Machine-learning estimates, not calculations

With ML-predicted r2SCAN+rVV10, we obtain for 4H SiC(0001)B covered by P63/mmc Ti2InN(0001) (remark: this method failed a lab check: work of separation) a work of separation of 6.4 J/m².

Calculations on F-43m InAs(100) covered by Pm-3m Fe4N(100) with ML-predicted r2SCAN+rVV10 (remark: this method failed a lab check: work of separation) yield a work of separation of 2.8 J/m².

Calculations on P-421m BaSe3(001) covered by Fd-3m C(100) with ML-predicted r2SCAN+rVV10 yield a work of separation of 0.9 J/m².

Calculations on Fm-3m LiBr(100) covered by Fm-3m LaN(100) with ML-predicted r2SCAN+rVV10 yield a work of separation of 0.7 J/m².